Surrogate-model predictions

Crystal; Method; Remark; Work of separation [J/m²]
film of LiPd(10-10) [P-6m2] on RbLuSe2(10-14) [R-3m]; surrogate r2SCAN+rVV10; this method failed a lab check: work of separation; 1.2
film of HfMo2(100) [Fd-3m] on Cu6Sn5(001) [C2/c]; surrogate r2SCAN+rVV10; -; 3.63
Pm-3n Nb3Sn(110) on Fm-3m Ca(110); surrogate r2SCAN+rVV10; -; 2.27
film of TiAl3(101) [I4/mmm] on SrMoO4(101) [I41/a]; surrogate r2SCAN+rVV10; this method failed a lab check: work of separation; 1.01
P-3m1 Ti2O(01-11) on P63/mmc Mg(10-11); surrogate r2SCAN+rVV10; -; 1.87
film of HfIr3(111) [Pm-3m] on SrTiO3(100) [Pm-3m]; surrogate r2SCAN+rVV10; this method failed a lab check: work of separation; 1.94
I4/mcm BaTe2(100) on R-3m GeSb2Te4(0001); surrogate r2SCAN+rVV10; -; 0.4
film of NiS(11-20) [R3m] on Au(110) [Fm-3m]; surrogate r2SCAN+rVV10; -; 1.44
film of V6Si5(110) [Ibam] on BeS(110) [F-43m]; surrogate r2SCAN+rVV10; this method failed a lab check: work of separation; 0.95
film of Pd7Se2(001) [P21/c] on Ba3SiO5(110) [I4/mcm]; surrogate r2SCAN+rVV10; this method failed a lab check: work of separation; 1.54
film of FeAs2(010) [Pnnm] on K2Te(111) [Fm-3m]; surrogate r2SCAN+rVV10; -; 0.33
Fm-3m LuS(100) on Pnma SrRuO3(010); surrogate r2SCAN+rVV10; -; 4.84
film of Cr2AlC(0001) [P63/mmc] on AgGaTe2(101) [I-42d]; surrogate r2SCAN+rVV10; this method failed a lab check: work of separation; 2.59
Cmcm BaPd(010) on P213 CoSi(111); surrogate r2SCAN+rVV10; -; 2.15
film of Nb(110) [Im-3m] on RuGa2(001) [Fddd]; surrogate r2SCAN+rVV10; this method failed a lab check: work of separation; 4.17
Pm-3m Fe4N(111) on Pm-3m LaZn(110); surrogate r2SCAN+rVV10; -; 2.94
film of Ir(111) [Fm-3m] on W5Si3(101) [I4/mcm]; surrogate r2SCAN+rVV10; -; 5.34
film of Ga2Se3(010) [Cc] on CuGaS2(101) [I-42d]; surrogate r2SCAN+rVV10; -; 0.45
film of W(110) [Im-3m] on KAuO2(011) [Pmmm]; surrogate r2SCAN+rVV10; this method failed a lab check: work of separation; 3.63
film of LaMg(110) [Pm-3m] on Ni3C(10-14) [R-3c]; surrogate r2SCAN+rVV10; -; 3.42
Cmcm VB(010) on R-3m RbLuSe2(10-14); surrogate r2SCAN+rVV10; this method failed a lab check: work of separation; 1.24
film of Bi(01-12) [R-3m] on Ta5Si3(110) [I4/mcm]; surrogate r2SCAN+rVV10; -; 2.45
film of TiSb2(110) [I4/mcm] on MoS2(0001) [P63/mmc]; surrogate r2SCAN+rVV10; this method failed a lab check: work of separation; 0.45
film of TiAl3(101) [I4/mmm] on Co2AlSi2(0001) [P-3m1]; surrogate r2SCAN+rVV10; -; 3.51
WB(110) with an Al(111) overlayer; surrogate r2SCAN+rVV10; this method has passed no lab check, and failed one on pairs that react; 2.74
film of NiAl(110) [Pm-3m] on BaHfN2(001) [P4/nmm]; surrogate r2SCAN+rVV10; this method failed a lab check: work of separation; 1.13
WSi2(101) with an Y(0001) overlayer; surrogate r2SCAN+rVV10; this method has passed no lab check, and failed one on pairs that react; 3.42
film of YSi2(10-10) [P6/mmm] on RbGeI3(110) [Pm-3m]; surrogate r2SCAN+rVV10; this method failed a lab check: work of separation; 0.27
film of Ta3N5(001) [Cmcm] on RbTmO2(10-14) [R-3m]; surrogate r2SCAN+rVV10; -; 1.34
Pmn21 WTe2(001) on Pnma ThS2(001); surrogate r2SCAN+rVV10; this method failed a lab check: work of separation; 0.4
film of GeTe(100) [Fm-3m] on RbBr(100) [Fm-3m]; surrogate r2SCAN+rVV10; -; 0.19
film of TiSe2(0001) [P-3m1] on TaB2(10-12) [P6/mmm]; surrogate r2SCAN+rVV10; -; 1.52